Within ML-r²SCAN on a learned potential's paths, diffusion of interstitial F in orthorhombic Na<sub>2</sub>Ga(SO<sub>4</sub>)F<sub>3</sub> (Pbcn, orthorhombic) (ion charge: -1, path: the easiest) is found to have an E<sub>mig</sub> of 0.12 eV.

Within ML-r²SCAN on a learned potential's paths, In migration by the interstitial mechanism in ScIn (Pm-3m) (path: the easiest) is found to have an E<sub>mig</sub> of 0.25 eV.

Within ML-r²SCAN on a learned potential's paths, C migration by the vacancy mechanism in Pr2BC (C2/m) (path: the easiest) is found to have an E<sub>mig</sub> of 1.86 eV.

Diffusion of interstitial P in monoclinic Ra<sub>3</sub>Si<sub>4</sub>P<sub>6</sub> (P2<sub>1</sub>/m, monoclinic) (path: the easiest) was studied in ML-r²SCAN+rVV10 on a learned potential's paths, where its E<sub>mig</sub> equals 0.73 eV.

Within ML-HSE06 on a learned potential's paths, Cu migration by the vacancy mechanism in Cu2CdSiSe2O2 (C2) (charge: 1, path: the easiest) is found to have an E<sub>mig</sub> of 0.47 eV.

Within ML-HSE06 on a learned potential's paths, diffusion of interstitial Ge in tetragonal Ge<sub>3</sub>Te<sub>2</sub>Rh<sub>3</sub>Se (P4mm, tetragonal) (ion charge: 1, path: the easiest) is found to have an E<sub>mig</sub> of 0.50 eV.

Within ML-r²SCAN on a learned potential's paths, Ti vacancy (V<sub>Ti</sub>) diffusion in tetragonal Ti<sub>4</sub>FeCu (P4/mmm, tetragonal) (path: the easiest) is found to have an E<sub>mig</sub> of 0.58 eV.

Within ML-r²SCAN on a learned potential's paths, Ga vacancy (V<sub>Ga</sub>) diffusion in cubic Ga<sub>8</sub>SbN<sub>7</sub> (F-43m, cubic) (ion charge: 3, path: the easiest) is found to have an E<sub>mig</sub> of 1.99 eV.